Machine-learning estimates, not calculations

surrogate HSE06 gives P at a Ga site next to an extra, interstitial Li atom in zinc-blende GaAs a pair binding energy for a Fermi level at mid-gap of -0.02 eV. ML-predicted r2SCAN gives the Au interstitial, q = +3 in tetragonal ZrO2 a migration enthalpy of 2.21 eV. estimated HSE06 gives interstitial Li beside La in place of one Hf atom in polar orthorhombic HfO2 (Pca21) (remark: shallow levels aren't counted) a transition level above valence band (0/-2) of 5.52 eV. ML-r2SCAN predicts that the +2 state of vacancy-mediated O_F (V_F partner) in YF3 (Pnma) (orthorhombic) has a migration barrier of 0.57 eV.